These calculated values have been blurred a little, so none is exact

{"formula": "wurtzite AlN", "case": "Pt_i migration, q=0", "xc": "approximate r2SCAN", "barrier to migration along the (0 0 1) plane [eV]": 1.48}
{"formula": "4H-SiC", "sg": "P63mc", "case": "Sc on Si's site next to interstitial F", "xc": "approximate HSE06", "binding energy ((Sc_Si–F_i) (q = 0) formed from Sc_Si (q = -1) + F_i (q = +1), energy released on pairing) [eV]": 1.16}
{"formula": "GeO2", "sg": "P42/mnm", "case": "Al migration by the interstitial mechanism, rutile, charge +3", "xc": "approximate r2SCAN", "[0 0 1] migration barrier [eV]": 0.3}
{"formula": "A-La2O3", "case": "Zr_La–F_O", "xc": "approximate HSE06", "acceptor level (1-/0) below Ec [eV]": 0.58}
{"formula": "HfO2", "sg": "Pca21", "case": "Zr_Hf–C_O", "xc": "approximate HSE06", "transition level (2-/1+) above Ev [eV]": 3.02}
{"formula": "orthorhombic Si2N2O", "case": "Pt_i migration, q=0", "xc": "approximate HSE06", "[0 0 1] migration barrier [eV]": 1.02}
{"formula": "fcc Au", "case": "vacancy-mediated Mo diffusion on the Au sublattice", "xc": "approximate r2SCAN", "barrier to long-range migration in three dimensions [eV]": 0.8}
{"formula": "Al2O3", "sg": "C2/m", "case": "Zn migration by the vacancy mechanism, θ-phase, on Al's site, paired with a vacancy of Al, charge -4", "xc": "approximate r2SCAN", "remark": "The guest and the vacancy have formal charges of one sign, so they may repel, and be kept together only by the definition", "[0 1 0] migration barrier [eV]": 2.42}